LaZr gate on a-HfSiO₄ by ML-DFT-r2SCAN (remark: a learned potential made the glass; this method failed a lab check) => effective work function 3.70 eV
(310)-oriented CaTh₄Ge₅ surface (I4/m) by ML-DFT-r2SCAN => work function φ 3.72 eV
(001)-oriented Cs₃ZnVSe₅ surface (C2/m) by ML-DFT-r2SCAN => γ_surf 0.11 J m⁻²
glassy Si₀.₈₁Al₀.₁₉Ox by ML-DFT-r2SCAN (remark: a learned potential made the glass) => formation energy -2.93 eV atom⁻¹
LiMgAlS3 (Cc) by ML-DFT-r2SCAN => estimated band gap Eg 4.35 eV
glassy Hf₀.₆₈Si₀.₂₃Zn₀.₀₉O₁.₉₁ by ML-DFT-r2SCAN (remark: a learned potential made the glass) => static dielectric constant 14.2
BiH₁₅C₁₉N₄O₉ (P1̄) by ML-r2SCAN+rVV10 => heat of formation -0.31 eV atom⁻¹
Rb3PO3S (R3c), at 300 K by ML-r2SCAN+rVV10 => monoisotopic lattice thermal conductivity 0.57 W/(m·K)
CsCeCoS₃ (Cmcm) by ML-r2SCAN+rVV10 => B0 33.7 GPa
Mg₉V₂O₁₂ (C2/m) by ML-r2SCAN+U+rVV10 and HSE06 => εs 10.2
Mo (110)/Pt-ended PtCoO₂ (0001) interface by ML-r2SCAN+rVV10 (remark: this method failed a lab check) => work of separation 6.32 J m⁻²
K3SiF7 (P4/mbm), neutral F vacancy, F-rich by ML-DFT-r2SCAN => formation energy E_f 6.23 eV